Approximate values from a learned model for possibly hypothetical materials (not first-principles results):

Calculations on a film of Ag (001) on Al-ended 211 MAX-structured Ta2AlC (0001) with ML-r²SCAN+rVV10 (remark: this method failed a lab check) yield an interface separation energy of 2.67 J/m2. Calculations on a film of Au (111) on TiAl-ended antiperovskite-structured Ti3AlN (001) with ML-r²SCAN+rVV10 (remark: this method failed a lab check) yield an interface separation energy of 3.37 J/m2. With ML-r²SCAN+rVV10, we obtain for a film of Ru (0001) on SrO-ended cubic perovskite-structured SrTiO3 (001) (remark: this method failed a lab check) an interface separation energy of 0.88 J/m2. With ML-r²SCAN+rVV10, we obtain for Na(110) on LiCl(001) (rock salt structure) (remark: this method failed a lab check) an interface separation energy of 0.19 J/m2. Calculations on a film of Sn (100) on Mo-ended tungsten carbide-structured MoC (0001) with ML-r²SCAN+rVV10 (remark: this method failed a lab check) yield an interface separation energy of 3.09 J/m2. Calculations on Y(0001) on MgAl2O4(001) (spinel structure) with ML-r²SCAN+rVV10 (remark: this method failed a lab check) yield an interface separation energy of 1.16 J/m2. With ML-r²SCAN+rVV10, we obtain for a film of CuAu (101) on rock salt-structured NaCl (110) (remark: this method failed a lab check) an interface separation energy of 0.52 J/m2. With ML-r²SCAN+rVV10, we obtain for a film of Re (0001) on Sr-ended orthorhombic perovskite-structured SrSnO3 (010) (remark: this method failed a lab check) an interface separation energy of 0.99 J/m2. With ML-r²SCAN+rVV10, we obtain for a film of Na (110) on tugarinovite-structured MoO2 (010) (remark: this method failed a lab check) an interface separation energy of 1.45 J/m2. Calculations on a film of Rh (111) on Ga2O3 (0001) (corundum type) with ML-r²SCAN+rVV10 (remark: this method failed a lab check) yield an interface separation energy of 1.46 J/m2. Calculations on a film of TiAl (101) on rutile-structured RuO2 (110) with ML-r²SCAN+rVV10 (remark: this method failed a lab check) yield an interface separation energy of 4.76 J/m2. Calculations on a film of Co (0001) on MnP-structured PdSi (011) with ML-r²SCAN+rVV10 (remark: this method failed a lab check) yield an interface separation energy of 3.30 J/m2. Calculations on Ni(111) on Y2Si2O7(111) (thortveitite structure) with ML-r²SCAN+rVV10 (remark: this method failed a lab check) yield an interface separation energy of 1.09 J/m2. Calculations on a film of NiAl (110) on B-type pentoxide-structured Nb2O5 (100) with ML-r²SCAN+rVV10 (remark: this method failed a lab check) yield an interface separation energy of 1.00 J/m2. With ML-r²SCAN+rVV10, we obtain for a film of Al3Sc (111) on α-MoB-structured WB (110) (remark: this method failed a lab check) an interface separation energy of 3.03 J/m2. Calculations on a film of Pt3Sn (111) on rock salt-structured VN (110) with ML-r²SCAN+rVV10 (remark: this method failed a lab check) yield an interface separation energy of 2.88 J/m2. Calculations on a film of Sr (111) on SiO2 (101) (α-cristobalite type) with ML-r²SCAN+rVV10 (remark: this method failed a lab check) yield an interface separation energy of 0.47 J/m2. With ML-r²SCAN+rVV10, we obtain for a film of Ir (001) on Ru-ended caesium chloride-structured RuSi (111) (remark: this method failed a lab check) an interface separation energy of 4.73 J/m2. Calculations on a film of Al (001) on ZrO2 (100) (polar orthorhombic hafnia type) with ML-r²SCAN+rVV10 (remark: this method failed a lab check) yield an interface separation energy of 1.27 J/m2. With ML-r²SCAN+rVV10, we obtain for a film of AgMg (110) on TiSi-ended Mn5Si3-structured Ti5Si3 (0001) (remark: this method failed a lab check) an interface separation energy of 2.14 J/m2. Calculations on a film of CuZn (110) on thortveitite-structured Y2Si2O7 (110) with ML-r²SCAN+rVV10 (remark: this method failed a lab check) yield an interface separation energy of 0.80 J/m2. With ML-r²SCAN+rVV10, we obtain for a film of Nb (110) on TiSi2 (010) (C49 type) (remark: this method failed a lab check) an interface separation energy of 4.10 J/m2. Calculations on a film of V (110) on MnP-structured NiSi (011) with ML-r²SCAN+rVV10 (remark: this method failed a lab check) yield an interface separation energy of 4.30 J/m2. Calculations on a film of TiAl (101) on wurtzite-structured AlN (10−10) with ML-r²SCAN+rVV10 (remark: this method failed a lab check) yield an interface separation energy of 2.56 J/m2.